Estimates, from a fitted model

Columns: ML-estimated hardness H [GPa]; ML-estimated polycrystalline bulk modulus [GPa]; ML-estimated rigidity modulus [GPa]; ML-estimated θ_D [kelvin]; ML-estimated Young's modulus [GPa]
Zr1.55Sn0.45O4 = 10 191 76 528 200
CCo (P-6m2) = 14 268 120 626 310
CoB2O4 = 16 197 100 813 260
PtCoB14 = 25 227 150 826 360
Er3Fe5O12 = 11 164 74 503 190
BiPt3 = 2.1 188 43 182 120
Fe5SiP2 = 9 174 80 485 220
Sc3B4 (#71) = 16 158 130 817 300